These calculated values have been blurred a little, so none is exact

With approximate HSE06, we obtain for Cl on O's site next to Zr on Al's site in α-Al2O3 a binding energy of the 0 complex of 1.2 eV.
With approximate HSE06, we obtain for a complex of N substituting for As and a vacancy on the Ga site in cubic GaAs (remark: v_Ga can rearrange into a lower defect) a binding energy for N_As(0) + v_Ga(-1) → N_As–v_Ga(-1) of 0.51 eV.
With approximate HSE06, we obtain for a single S atom replacing P and one S atom in place of a host P atom side by side in zinc-blende GaP (remark: the host may rearrange around S_P–S_P(0)) a binding energy in the neutral charge state of 0.45 eV.
Calculations on the first-neighbour pair formed by Ga on the Sn sublattice and In on the Sn sublattice in rutile SnO2 with approximate HSE06 (remark: the host may rearrange around Ga_Sn–In_Sn(0)) yield a complex binding energy, Ga_Sn(0) + In_Sn(0) → Ga_Sn–In_Sn(0) of 0.74 eV.
Calculations on Se on the Si site beside Se substituting for Si in c-Si with approximate HSE06 yield a binding energy (positive if they attract) (Se_Si(+1) + Se_Si(+1) → Se_Si–Se_Si(+2)) of 1.15 eV.
Calculations on a defect pair of a vanadium dopant on a silicon site and a missing carbon atom in 4H-silicon carbide [P6_3mc] with approximate hybrid DFT (HSE06) yield a binding energy (neutral pair from neutral constituents, energy released on pairing) of 2.76 eV.
With approximate HSE06, we obtain for a complex of indium replacing a hafnium atom and substitutional sulfur on the oxygen sublattice in baddeleyite-type HfO2 (remark: In_Hf–S_O(+7) may not be converged; the host may rearrange around In_Hf(+1); the host may rearrange around S_O(+6); S_O(+6) may not be converged; a level of In_Hf–S_O may be missing) an energy gain upon In_Hf(+1) + S_O(+6) → In_Hf–S_O(+7) of 1.83 eV.
Calculations on a complex of an interstitial F atom and the Zn_Ga substitutional defect at nearest-neighbour separation in wurtzite GaN with approximate HSE06 (remark: Zn_Ga–F_i can rearrange into a lower defect; F_i can rearrange into a lower defect) yield a fixed-charge binding energy for Zn_Ga(-1) + F_i(0) → Zn_Ga–F_i(-1) of 0.46 eV.
With approximate HSE06, we obtain for a single O interstitial with a single O interstitial as its nearest neighbour in β-Si3N4 (remark: O_i–O_i can rearrange into a lower defect; the host may rearrange around O_i(-2)) a pair binding energy at total charge -2 of 1.88 eV.
With approximate HSE06, we obtain for Mg on C's site next to P on C's site in cubic diamond (C) a pair binding energy (Mg_C(-1) + P_C(+1) → Mg_C–P_C(0)) of 1.45 eV.
Calculations on a complex of chlorine replacing an oxygen atom and germanium substituting for gallium in beta-Ga2O3 [C2/m] with approximate HSE06 yield a complex binding energy for total charge +2 of -1.19 eV.
With approximate HSE06, we obtain for Si in place of one Hf atom beside C in place of one O atom in Hf0.5Zr0.5O2 in hafnia's polar orthorhombic form, with Hf and Zr in alternate (001) planes a binding energy associated with C_O(-2) + Si_Hf(0) → C_O–Si_Hf(-2) of 0.85 eV.
With approximate HSE06, we obtain for a complex of F replacing an O atom and a H interstitial in rock-salt MgO a binding energy (positive if they attract) (F_O(+1) + H_i(+1) → F_O–H_i(+2)) of -0.48 eV.
Calculations on the Mg_Zn substitutional defect and a single F interstitial on neighbouring sites in InGaZnO4 [P2/m] (an ordered alloy) with approximate HSE06 (remark: Mg_Zn–F_i(+1) can rearrange into a lower defect; Mg_Zn–F_i can rearrange into a lower defect; the host may rearrange around Mg_Zn–F_i(+1); F_i(+1) can rearrange into a lower defect; F_i can rearrange into a lower defect) yield a binding energy of the complex formed via Mg_Zn(0) + F_i(+1) → Mg_Zn–F_i(+1) of 0.16 eV.
With approximate HSE06, we obtain for the Ga_Zr-Si_Zr pair in monoclinic ZrO2 [P21/c] a stabilization energy of the pair in Ga_Zr(-1) + Si_Zr(0) → Ga_Zr–Si_Zr(-1) of 0.57 eV.
With approximate HSE06, we obtain for Zn on In's site next to interstitial H in bixbyite In2O3 a binding energy when E_F lies at the conduction band's bottom of 0.92 eV.